Predictions of a model fitted to DFT for materials that may not exist.

Crystal  Space group  System  Theory  Remark  Result
stack with a mixed oxide of aluminum (50%) and titanium (50%) between amorphous SiO₂ and amorphous HfO₂  -  -  ML-r²SCAN  a learned potential made the glass; this method failed a lab check; the HfO2 is largely crystalline  ΔV_T 0.081 V
hexagonal NbN(10-12) on Cs₂ZrCl₆(100), lattice match 4  -  -  ML-r²SCAN+rVV10 with HSE06 band edges  this method failed a lab check  electron barrier height 0.60 eV
GaZn₄LiB₁₈N₂₀  P6₃mc  -  ML-HSE  -  predicted band gap 1.93 eV
Cr₂AcCs₄F₁₁  P-4m2  -  ML-r²SCAN  -  predicted band gap 1.53 eV
LaSiBO₅  P3₁  aluminum dopant on a silicon site, in the growth that favours it most  ML-r²SCAN with HSE06 band edges  further charges may be stable  E_form (E_F at midgap) -0.65 eV
Nd₆C₅O₆  P-1  (01-3) face  ML-RPBE  -  RPBE ΔE_ads(*H) 0.12 eV
Ru4Ta3O14  P42/mnm  neutral O vacancy, O-rich  ML-r²SCAN  -  formation energy E_f 4.31 eV
monoclinic Ga₂O₃(100) on a Ba₃TiTe₅(001) (I4/mcm) substrate  -  -  ML-r²SCAN+rVV10 with HSE06 band edges  -  valence band offset (Ga₂O₃ relative to Ba₃TiTe₅) -3.81 eV
PbTiO₃–CaZrO₃ heterointerface on Sr₀.₅Ca₀.₅HfO₃(001)  -  -  an ML model of a dielectric-dependent hybrid + spin-orbit coupling  this method failed a lab check  conduction band offset (CaZrO₃ relative to PbTiO₃) 2.33 eV
Ti  P63/mmc  dilute Sb solute  ML-r²SCAN  -  solution energy relative to the elemental solute -1.33 eV
amorphous Ta₀.₇₁Al₀.₂₅Mg₀.₀₄O₂.₁₉  -  -  ML-r²SCAN+rVV10  a learned potential made the glass  formation energy E_f -3.07 eV atom⁻¹
Pa₂Ca₃BaRb₆Se₁₂  C2/m  -  ML-HSE  -  electronic dielectric constant 4.48